# Values estimated by a neural network for known or invented materials (not first-principles results)

ML-r²SCAN+rVV10 run on amorphous Ta63Si20La17 oxide (remark: a learned potential made the glass) finished: formation energy = -3.15 eV atom⁻¹
ML-r²SCAN+rVV10 run on amorphous Hf58In36W6 oxide (remark: a learned potential made the glass) finished: formation energy = -2.99 eV atom⁻¹
ML-r²SCAN+rVV10 run on amorphous Ni87Si13 oxide (remark: a learned potential made the glass) finished: formation energy = -1.72 eV atom⁻¹
ML-r²SCAN+rVV10 run on amorphous Ge23Sb9Ga10Se58 (remark: a learned potential made the glass) finished: formation energy = -0.28 eV atom⁻¹
ML-r²SCAN+rVV10 run on amorphous In31Ta29Zr21Ti19 oxide (remark: a learned potential made the glass) finished: formation energy = -2.93 eV atom⁻¹
ML-r²SCAN+rVV10 run on a-Si0.74Bi0.26O1.87 (remark: a learned potential made the glass) finished: formation energy = -2.61 eV atom⁻¹
ML-r²SCAN+rVV10 run on SiC:H glass (41 at.% Si, 47 at.% C and 12 at.% H, density 2.285 g/cm³) (remark: a learned potential made the glass) finished: formation energy = 0.23 eV atom⁻¹
ML-r²SCAN+rVV10 run on Si24.2Al7.3Zr3.1O65.5 glass (remark: a learned potential made the glass) finished: formation energy = -3.05 eV atom⁻¹
ML-r²SCAN+rVV10 run on Si–B–Al–La–O–N glass (13.2 at.% Si, 12.4 at.% B, 12.4 at.% Al, 2 at.% La, 47.5 at.% O and 12.6 at.% N) (remark: a learned potential made the glass) finished: formation energy = -2.52 eV atom⁻¹
ML-r²SCAN+rVV10 run on GeSbS glass (atomic ratio Ge:Sb:S = 20:34:46) (remark: a learned potential made the glass) finished: formation energy = -0.13 eV atom⁻¹
ML-r²SCAN+rVV10 run on amorphous Sb52Te24Se24 (remark: a learned potential made the glass) finished: formation energy = -0.03 eV atom⁻¹
ML-r²SCAN+rVV10 run on Y18.2Hf18.2O63.6 glass (remark: a learned potential made the glass) finished: formation energy = -3.77 eV atom⁻¹
ML-r²SCAN run on non-crystalline NiCuBP (atomic ratio Ni:Cu:B:P = 43:29:24:4) (remark: a learned potential made the glass) finished: formation energy = -0.08 eV atom⁻¹
ML-r²SCAN+rVV10 run on Ga20Sn11.4Zn7.9O60.7 glass (remark: a learned potential made the glass) finished: formation energy = -1.85 eV atom⁻¹
ML-r²SCAN run on amorphous Fe44B51Sc5 (remark: a learned potential made the glass) finished: formation energy = -0.08 eV atom⁻¹
ML-r²SCAN+rVV10 run on amorphous Hf16Ge3Se81 (remark: a learned potential made the glass) finished: formation energy = -0.52 eV atom⁻¹
ML-r²SCAN run on non-crystalline CoFeGaP (atomic ratio Co:Fe:Ga:P = 41:37:3:19) (remark: a learned potential made the glass) finished: formation energy = -0.13 eV atom⁻¹
ML-r²SCAN+rVV10 run on amorphous Al47Si28Hf18Zr7 oxide (remark: a learned potential made the glass) finished: formation energy = -3.25 eV atom⁻¹
ML-r²SCAN+rVV10 run on non-crystalline CrSc (atomic ratio Cr:Sc = 93:7, density 3.218 g/cm³) (remark: a learned potential made the glass) finished: formation energy = 0.51 eV atom⁻¹
ML-r²SCAN+rVV10 run on amorphous Ge27Ag11S62 (remark: a learned potential made the glass) finished: formation energy = -0.20 eV atom⁻¹
ML-r²SCAN+rVV10 run on Hf17Si12.1Nb3.6O67.3 glass (remark: a learned potential made the glass) finished: formation energy = -3.31 eV atom⁻¹
ML-r²SCAN+rVV10 run on amorphous Ge40As60 (remark: a learned potential made the glass) finished: formation energy = 0.06 eV atom⁻¹
ML-r²SCAN+rVV10 run on amorphous Co at 3.044 g/cm³ (remark: a learned potential made the glass) finished: formation energy = 0.32 eV atom⁻¹
ML-r²SCAN run on MoWPN glass (atomic ratio Mo:W:P:N = 41:22:17:20) (remark: a learned potential made the glass) finished: formation energy = -0.12 eV atom⁻¹
ML-r²SCAN run on non-crystalline FeSiB (atomic ratio Fe:Si:B = 92:2:6) (remark: a learned potential made the glass) finished: formation energy = 0.09 eV atom⁻¹
ML-r²SCAN+rVV10 run on amorphous Si44Sb22Te34 (remark: a learned potential made the glass) finished: formation energy = 0.10 eV atom⁻¹
ML-r²SCAN+rVV10 run on amorphous Sb57Nb43 oxide (remark: a learned potential made the glass) finished: formation energy = -2.05 eV atom⁻¹
ML-r²SCAN+rVV10 run on amorphous Hf38Nb31Ti31 oxide (remark: a learned potential made the glass) finished: formation energy = -3.31 eV atom⁻¹
ML-r²SCAN+rVV10 run on La23Nb10.6Si1.8O64.6 glass (remark: a learned potential made the glass) finished: formation energy = -3.48 eV atom⁻¹
ML-r²SCAN+rVV10 run on amorphous Hf41Ta38Nb21 oxide (remark: a learned potential made the glass) finished: formation energy = -3.25 eV atom⁻¹
ML-r²SCAN+rVV10 run on Hf30.8B3O66.2 glass (remark: a learned potential made the glass) finished: formation energy = -3.64 eV atom⁻¹
ML-r²SCAN+rVV10 run on SbTeSe glass (atomic ratio Sb:Te:Se = 10:76:14) (remark: a learned potential made the glass) finished: formation energy = 0.07 eV atom⁻¹